Estimated by a model fitted to DFT

Compound	Theory	Remark	Work of separation [J/m²]
film of Ag(111) on B-terminated ZrB₂(0001)	ML-r2SCAN+rVV10	this method has passed no lab check, and failed one on pairs that react	2.91
tetragonal ZrH₂(101)/trigonal IrGe₄(101̄1)	ML-r2SCAN+rVV10	-	1.87
tetragonal Rb₂CaH₄(001)/cubic CdSe(100)	ML-r2SCAN+rVV10	-	0.56
cubic TiW(100) [bcc (100)]/D03 LaMg₃(111)	ML-r2SCAN+rVV10	-	2.43
ilmenite-type CaSnO₃(011̄2)/hexagonal MoTe₂(0001)	ML-r2SCAN+rVV10	-	0.39
P-6m2 NbN(10-11) on F-43m GaAs(110)	ML-r2SCAN+rVV10	this method failed a lab check: work of separation	2.4
body-centered cubic Mo(110)/TiAl3-type NbGa₃(112)	ML-r2SCAN+rVV10	-	4.39
cubic AgCl(100)/tetragonal CaHCl(001)	ML-r2SCAN+rVV10	-	0.56
TiAl3-type NbGa₃(001)/cubic AuZn(100)	ML-r2SCAN+rVV10	-	2.6
Cu3Au-type NbIr₃(110)/tetragonal VNi₃(101)	ML-r2SCAN+rVV10	-	6.47
Fe2P-type Pd₂Si(0001)/hexagonal WN(0001)	ML-r2SCAN+rVV10	-	4.25
film of Sr(001) on La₂SiO₅(1̄01)	ML-r2SCAN+rVV10	this method failed a lab check: a work of adhesion's change between two substrates	0.67